Surrogate-model predictions

formula & space group & system & method & result \\
\hline
4H-SiC & - & As on the C site paired with a C vacancy carrying total charge +3 & ML-estimated r2SCAN & migration energy 5.33 eV \\
YF3 & Pnma & N migration by the vacancy mechanism, orthorhombic, on F's site, paired with a vacancy of F, charge +1 & surrogate r2SCAN & migration barrier 0.74 eV \\
Ga2O3 & C2/m & phosphorus hopping via vacancies, β-phase, on O's site, paired with a vacancy of O, charge +1 & ML-predicted r2SCAN & migration barrier 2.49 eV \\